ML estimates for materials that may not exist (not calculations)

Formula  Symmetry  System  Theory  Remark  Result
Na2Rh3Sn  P-3m1  (20-21) surface  ML-r2SCAN+rVV10  -  surface energy 1.1 J/m2
In0.0625Al0.1875Ga0.75P–zinc sulfide heterointerface on a (001) Al0.8125Ga0.1875P substrate  -  -  ML-HSE06+SOC  this method failed a lab check  conduction band offset Ec(second layer) − Ec(first layer) 0.0 eV